Surrogate-model predictions

Formula  Symmetry  System  Method  Remark  Result
wurtzite GaN  P63mc  Mn on Ga's site next to Si on N's site  surrogate HSE06 hybrid DFT  shallow levels aren't counted  transition level above valence band (+5/+4) 0.04 eV
4H-carborundum  -  calcium–oxygen complex (Ca<sub>Si</sub>–O<sub>i</sub>)  ML-HSE06 hybrid DFT  shallow levels aren't counted  transition level above valence band (-1/-2) 2.02 eV